Estimated by a model fitted to DFT

compound, symmetry, system, functional, E_bind (isolated defects minus complex) for Fe_B• + Na_B× -> (Fe_B–Na_B)• [eV]
cubic BAs, "F-43m, #216", Na_B-Fe_B pair, ML-predicted HSE06, 0.67